Properties predicted by machine learning for possibly hypothetical materials

ML-r2SCAN run on Ir3Sn7 [C2/m], (131) surface finished: work function = 4.41 eV
ML-r2SCAN run on TiPdPt4 [Cmmm], (010) slab finished: work function = 5.01 eV
ML-r²SCAN+rVV10 run on PdWN4 [I41md], (100) slab finished: work function = 5.20 eV
ML-r2SCAN run on BaSn2Bi2 [R-3m], (0001) slab finished: work function = 3.81 eV
ML-r2SCAN run on Zr2Sn [Pnma], (101) slab finished: work function = 3.92 eV
ML-r2SCAN run on Ag3Ni2O4 [P63/mmc], (10-10) surface finished: work function = 5.32 eV
ML-r2SCAN run on Ca3Mn2Al9 [Immm], (012) surface finished: work function = 3.65 eV
ML-r2SCAN run on Zr3AgPt [P422], (101) slab finished: work function = 3.76 eV
ML-r2SCAN run on Sr10AlGaGe4 [Cmcm], (011) slab finished: work function = 2.77 eV
ML-r2SCAN run on NaHf5BeSn2B12 [Cmcm], (150) slab finished: work function = 4.00 eV
ML-r2SCAN run on TiPd8Ge2 [C2/m], (001) slab finished: work function = 4.67 eV
ML-r2SCAN run on HfNi3 [I4/mmm], (101) surface finished: work function = 4.45 eV